Estimated by a model fitted to DFT

{"compound": "Pd3Sn (100)/Ag2ZnSnS4 (001) stack", "method": "surrogate r2SCAN+rVV10", "remark": "this method failed a lab check: work of separation", "work of separation [J/m²]": 1.58}
{"compound": "C2/m CuAl(11-2) on R-3m KDyS2(10-14)", "method": "surrogate r2SCAN+rVV10", "remark": "this method failed a lab check: work of separation", "work of separation [J/m²]": 1}
{"compound": "P63/mmc Zn(0001) on F-43m BeTe(100)", "method": "surrogate r2SCAN+rVV10", "remark": "this method failed a lab check: work of separation", "work of separation [J/m²]": 0.7}
{"compound": "I4/m Ti5Se4(110) on Fm-3m TiN(100)", "method": "surrogate r2SCAN+rVV10", "work of separation [J/m²]": 1.04}